Fr₆Rb₃La₃I₂₁Br in Fm3̄m | ML-r²SCAN+rVV10 | estimated energy band gap 1.57 eV
SiSn₂H₆S₉ in C2/m | ML-r²SCAN+rVV10 | estimated energy band gap 2.00 eV
KGe₂MoRu₄O₁₃ in C2/m | ML-r²SCAN | estimated energy band gap 0.00 eV
Hf₄Be₃Fe₂Sn₁₄Ir₃ in I4̄2m | ML-r²SCAN | estimated energy band gap 0.00 eV
YbPb3 in Pm-3m | ML-r²SCAN | estimated energy band gap 0.00 eV
C14H10N2O6V in P-1 | ML-r²SCAN+rVV10 | estimated energy band gap 1.68 eV
Ca4Sb13P3O32 in Imm2 | ML-r²SCAN+rVV10 | estimated energy band gap 2.85 eV
SrCaScO3Cl in P4/nmm | ML-r²SCAN | estimated energy band gap 4.49 eV
Rb₉Eu₃Si₁₂O₃₂F₂ in P1̄ | ML-r²SCAN | estimated energy band gap 0.62 eV
VCoMnSb₄B₇N₇SeS₇Br₃Cl₃ in P3̄ | ML-r²SCAN+rVV10 | estimated energy band gap 0.60 eV
Ta₂V₃Te₄ in R3m | ML-r²SCAN | estimated energy band gap 0.00 eV
KCaAsSe₄ in P2₁/m | ML-r²SCAN+rVV10 | estimated energy band gap 1.27 eV